## a-Ge–Si–As–Te–Se (40 at.% Ge, 8 at.% Si, 10 at.% As, 5 at.% Te and 37 at.% Se)
ML-hybrid DFT (HSE06) results
remark: a learned potential made the glass
estimated bandgap energy with band tails omitted: 1.7 eV

## CaGeHN3Sr (C2/c, no. 15), (100) surface
ML-DFT (r2SCAN) results
ionization energy: 2.9 eV

## Cmcm KCuO2(110) on P63mc CdS(0001)A
ML-r2SCAN+rVV10 with HSE06 band edges results
valence band offset of KCuO2 with respect to CdS: -0.9 eV

## BaNb2O6 (R3m, no. 160)
ML-TASK results
estimated band-gap energy: 3.6 eV

## Bi2BrO4Tb (P4/mmm, no. 123), Mg_Tb
ML-r2SCAN with HSE06 band edges results
remark: further charges may be stable; 4f levels left out
donor level (+/0) above Ev: 0.1 eV

## CuGeSc (F-43m, no. 216), (110) surface
ML-DFT (r2SCAN) results
work function: 3.9 eV

## In8Lu2Rh (P4/mmm, no. 123), (113) surface
ML-DFT (r2SCAN) results
work function: 4.2 eV

## a-Sr0.56Hf0.44Ox
ML-r2SCAN+rVV10 results
remark: a learned potential made the glass
formation energy per atom (E_form): -3.5 eV/atom